ML estimates:

Tl4Zn4HgPbO8 (P1) by ML-DFT (r2SCAN) -> energy offset between the first and second valence bands 0.30 eV
C42H24O4 (P-1) by ML-r2SCAN+rVV10 -> energy offset between the first and second valence bands 0.08 eV
LaNd4In3Ga8O24 (P21/m) by ML-DFT (r2SCAN) -> energy offset between the first and second valence bands 0.00 eV
Sr9O2F14 (P-3) by ML-DFT (r2SCAN) -> energy offset between the first and second valence bands 0.00 eV
As2CeTe5 (Cm) by ML-r2SCAN+rVV10 -> energy offset between the first and second valence bands 0.22 eV
BaLaInO4 (P21/c) by ML-DFT (r2SCAN) -> energy offset between the first and second valence bands 0.01 eV
C14H12Bi2N4S2 (P63/mmc) by ML-r2SCAN+rVV10 -> energy offset between the first and second valence bands 0.00 eV
MgNb3In3F14 (Pm) by ML-DFT (r2SCAN) -> energy offset between the first and second valence bands 0.62 eV
Na2AgScF6 (R3) by ML-DFT (r2SCAN) -> energy offset between the first and second valence bands 0.00 eV
TiO(SeO4) (Pnma) by ML-DFT (r2SCAN) -> energy offset between the first and second valence bands 0.00 eV
BaBO2(OH) (P21/c) by ML-DFT (r2SCAN) -> energy offset between the first and second valence bands 0.00 eV
Ge10H9Cl4As3Pt (P21/m) by ML-r2SCAN+rVV10 -> energy offset between the first and second valence bands 0.08 eV
CaMg2Si6O15 (Cc) by ML-DFT (r2SCAN) -> energy offset between the first and second valence bands 0.00 eV
LiRe2O4F7 (P2/c) by ML-r2SCAN+rVV10 -> energy offset between the first and second valence bands 0.00 eV
BaYAuS2Se (Cmcm) by ML-r2SCAN+rVV10 -> energy offset between the first and second valence bands 0.06 eV
LiSrYS3 (C2/m) by ML-DFT (r2SCAN) -> energy offset between the first and second valence bands 0.03 eV
FrAl3Ga4Sn2Sb3 (Cc) by ML-DFT (r2SCAN) -> energy offset between the first and second valence bands 0.01 eV
CsLaMo2O8 (Pccm) by ML-DFT (r2SCAN) -> energy offset between the first and second valence bands 0.00 eV
TiO(TeO4) (Pnma) by ML-DFT (r2SCAN) -> energy offset between the first and second valence bands 0.00 eV
As4H12F2Ga2N2O8P2 (P-1) by ML-r2SCAN+rVV10 -> energy offset between the first and second valence bands 0.13 eV
Pr2Ta2O7Br2 (Pmmm) by ML-DFT (r2SCAN) -> energy offset between the first and second valence bands 0.01 eV
KRaYCl6 (P-31c) by ML-r2SCAN+rVV10 -> energy offset between the first and second valence bands 0.00 eV
FrK2Zn3H9 (R-3m) by ML-DFT (r2SCAN) -> energy offset between the first and second valence bands 0.33 eV
ThGa4C4 (I4/m) by ML-DFT (r2SCAN) -> energy offset between the first and second valence bands 0.06 eV